ML estimates for known or invented materials

compound & space group & case & method & remark & result \\
\hline
Al$_{2}$AsP & P$\bar{4}$m2 & sulfur atom occupying a phosphorus lattice site ($\mathrm{S_{P}}$) & ML-DD-RSH-CAM & further charges may be stable & (1+/0) donor level above the valence band 2.01 eV \\
Na3MgAlSnS6 & C2 & (100) surface & ML-r2SCAN meta-GGA & - & surface energy σ 0.44 J m-2 \\
Al$_{3}$Au$_{16}$Bi$_{4}$Ca$_{9}$ & R$\bar{3}$m & - & ML-r2SCAN meta-GGA & - & plasma energy ħω_p 3.12 eV \\
Ta-La-Hf-O glass (cation ratio Ta:La:Hf = 63:21:16) & - & - & ML-r2SCAN+rVV10 & a learned potential made the glass & mass density (ρ) 7.74 g/cm3 \\
BePt$_{2}$Tb$_{2}$(11$\bar{1}$) & C2/c & - & ML-r2SCAN meta-GGA & - & surface energy σ 1.29 J m-2 \\
MoO$_{7}$Y$_{2}$(010) & P2/c & - & ML-r2SCAN meta-GGA & - & ionisation energy 6.99 eV \\
CuHgInS$_{3}$ & Cm & - & ML-r2SCAN+rVV10 & - & shear modulus μ 20.6 GPa \\
Rb(H2S)(SH) & P-1 & - & ML-r2SCAN+rVV10 & - & predicted band gap E$_{g}$ 4.12 eV \\